Surrogate-model predictions

Fm-3m InTe(111) on P4/mmm NbRu(101) by ML-r²SCAN+rVV10 → work of interfacial separation 2.22 J m⁻²
Pnma TiSi(001) on Fm-3m Co(111) by ML-r²SCAN+rVV10 → work of interfacial separation 3.69 J m⁻²
trigonal Li2CeP2(0001)/tetragonal ZrO2(001) stack by ML-r²SCAN+rVV10 → work of interfacial separation 0.85 J m⁻²
hexagonal TaB2(10-11)/cubic ZnTe(110) stack by ML-r²SCAN+rVV10 (remark: this method failed a lab check: work of separation) → work of interfacial separation 0.89 J m⁻²
cubic AcH2(111)/cubic LaPd3(100) stack by ML-r²SCAN+rVV10 → work of interfacial separation 2.72 J m⁻²
Pnnm PtGe2(010) on I-42m Cu2CdGeSe4(001) by ML-r²SCAN+rVV10 (remark: this method failed a lab check: work of separation) → work of interfacial separation 0.86 J m⁻²
orthorhombic LaBO3(101)/cubic TbN(100) stack by ML-r²SCAN+rVV10 → work of interfacial separation 1.17 J m⁻²
monoclinic Nb6C5(110)/cubic NiSi2(110) stack by ML-r²SCAN+rVV10 → work of interfacial separation 2.76 J m⁻²
orthorhombic Ca3Ti2O7(100)/cubic LiF(100) stack by ML-r²SCAN+rVV10 → work of interfacial separation 0.69 J m⁻²
orthorhombic Pt2Ge3(100)/cubic Ti3AlC(100) stack by ML-r²SCAN+rVV10 → work of interfacial separation 3.66 J m⁻²
tetragonal TaP(101)/orthorhombic Ag3Sn(021) stack by ML-r²SCAN+rVV10 → work of interfacial separation 2.01 J m⁻²
R-3m RbLuSe2(0001) on F-43m InAs(111)A by ML-r²SCAN+rVV10 → work of interfacial separation 0.26 J m⁻²
Cmcm NiB(010) on P-3m1 Ni2In3(01-11) by ML-r²SCAN+rVV10 → work of interfacial separation 2.13 J m⁻²
cubic Ac(100)/hexagonal Re(0001) stack by ML-r²SCAN+rVV10 → work of interfacial separation 2.97 J m⁻²
cubic VTc(100)/rhombohedral KTbS2(0001) stack by ML-r²SCAN+rVV10 (remark: this method failed a lab check: work of separation) → work of interfacial separation 0.43 J m⁻²
tetragonal TaO2(110)/monoclinic La2Si2O7(001) stack by ML-r²SCAN+rVV10 (remark: this method failed a lab check: work of separation) → work of interfacial separation 1.4 J m⁻²
P63/mmc ZrNi3(10-11) on Pbcn Mo2C(010) by ML-r²SCAN+rVV10 → work of interfacial separation 4.85 J m⁻²
Mo5Si3(101) (W5Si3 type)/Cd(0001) interface by ML-r²SCAN+rVV10 (remark: this method has passed no lab check, and failed one on pairs that react) → work of separation (WoS) 2.17 J m⁻²
orthorhombic Sb2Se3(101)/tetragonal PbTiO3(100) stack by ML-r²SCAN+rVV10 → work of interfacial separation 0.32 J m⁻²
cubic TbZn(110)/tetragonal CuAlTe2(110) stack by ML-r²SCAN+rVV10 (remark: this method failed a lab check: work of separation) → work of interfacial separation 1.52 J m⁻²
Im-3m Fe(110) on P213 CoSi(110) by ML-r²SCAN+rVV10 → work of interfacial separation 3.96 J m⁻²
Zn(0001) on MoN(10−10) (δ-MoN structure) by ML-r²SCAN+rVV10 (remark: this method has passed no lab check, and failed one on pairs that react) → work of separation (WoS) 1.35 J m⁻²
hexagonal TiSe(10-10)/tetragonal Rb2CaH4(001) stack by ML-r²SCAN+rVV10 (remark: this method failed a lab check: work of separation) → work of interfacial separation 0.22 J m⁻²
cubic Bi2Ir2O7(110)/tetragonal Hf3Ge2(110) stack by ML-r²SCAN+rVV10 → work of interfacial separation 4.46 J m⁻²
ZrN(001) (rock salt type)/RuAl(110) interface by ML-r²SCAN+rVV10 (remark: this method has passed no lab check, and failed one on pairs that react) → work of separation (WoS) 3.02 J m⁻²
cubic YPd3(111)/trigonal Ti3O(0001) stack by ML-r²SCAN+rVV10 → work of interfacial separation 4.26 J m⁻²
cubic SmRh(100)/orthorhombic Ag2BaSnS4(001) stack by ML-r²SCAN+rVV10 (remark: this method failed a lab check: work of separation) → work of interfacial separation 2.48 J m⁻²
rhombohedral NaScO2(0001)/rhombohedral Sr3V2O8(0001) stack by ML-r²SCAN+rVV10 → work of interfacial separation 1.65 J m⁻²
orthorhombic SrSn(001)/orthorhombic BiTi8O7(010) stack by ML-r²SCAN+rVV10 → work of interfacial separation 0.93 J m⁻²
hexagonal MgB2(10-11)/cubic Rh(100) stack by ML-r²SCAN+rVV10 → work of interfacial separation 4.27 J m⁻²
rhombohedral InF3(0001)/orthorhombic Al4CO4(110) stack by ML-r²SCAN+rVV10 → work of interfacial separation 1.64 J m⁻²
P63/mmc Os(0001) on P-3m1 Ag2F(01-11) by ML-r²SCAN+rVV10 → work of interfacial separation 2.43 J m⁻²